Estimated by a model fitted to DFT

| Crystal | Method | Remark | Work of separation (WoS) [J/m^2] |
|---|---|---|---|
| film of cubic LaRu2(100) on orthorhombic Ru2Si(100) | ML-r²SCAN+rVV10 | - | 4.53 |
| film of rock-salt KI(100) on orthorhombic Na2PtO2(010) | ML-r²SCAN+rVV10 | - | 0.48 |
| P63/mmc Cr2AlC(0001) on F-43m InP(111)B | ML-r²SCAN+rVV10 | this method failed a lab check: work of separation | 3.65 |
| film of γ′-Cu3Al(001) on hexagonal Sm(0001) | ML-r²SCAN+rVV10 | - | 2.78 |